Learned estimates of DFT results for real and hypothetical materials.

[ML-r2SCAN meta-GGA] LaCo2Ga2N (space group P4/mmm): ε′(633 nm) = 4
[ML-r2SCAN meta-GGA] tetragonal Hf₄Zn₂In₁₅Ga₂Ni (space group P-42m): ε′(633 nm) = -7
[ML-r2SCAN meta-GGA] orthorhombic SnInZnGa₂ (space group Imm2): ε′(633 nm) = -31
[ML-r2SCAN meta-GGA] YSc3Al8 (space group P3m1): ε′(633 nm) = 1
[ML-r2SCAN meta-GGA] orthorhombic YMn₂Bi (space group Pmma): ε′(633 nm) = 4
[ML-r2SCAN meta-GGA] Np3Pd4 (space group R-3): ε′(633 nm) = -1
[ML-r2SCAN meta-GGA] tetragonal LaGa₂GeSi (space group I4mm): ε′(633 nm) = -6
[ML-r2SCAN meta-GGA] monoclinic V₄SbMoP₇ (space group P2₁/m): ε′(633 nm) = 9
[ML-r2SCAN meta-GGA] orthorhombic Cd₅Ir₆Si (space group Immm): ε′(633 nm) = -1
[ML-r2SCAN meta-GGA] orthorhombic CaY₂Au (space group Cmcm): ε′(633 nm) = -5
[ML-r2SCAN meta-GGA] Pd2InGa (space group P4/mmm): ε′(633 nm) = -3
[ML-r2SCAN meta-GGA] tetragonal BaMn₃ (space group I4/mmm): ε′(633 nm) = 0
[ML-r2SCAN meta-GGA] ScIrAgIn (space group C2): ε′(633 nm) = 2
[ML-r2SCAN meta-GGA] orthorhombic LaAg₃ (space group Cmcm): ε′(633 nm) = -8
[ML-r2SCAN meta-GGA] tetragonal Ta₃PdMn₂ (space group P4/mmm): ε′(633 nm) = 8
[ML-r2SCAN meta-GGA] tetragonal MnNi₄Al₃ (space group P4/mmm): ε′(633 nm) = -1